Machine-learning estimates for real and hypothetical materials

ML-r²SCAN run on rhombohedral HfNbN3 in #148 finished: Young's modulus = 274 GPa
ML-r²SCAN run on RaB5O7F3 in Cmc21 finished: zero point energy = 114 meV/atom
ML-r²SCAN+rVV10 run on Ac5AuSe8 in I-4 finished: electron mass (in the ab plane) = 0.51 m_e
ML-r²SCAN run on hexagonal TlNbTe2 in #186 finished: wavelength (dip in reflectance) = 583 nm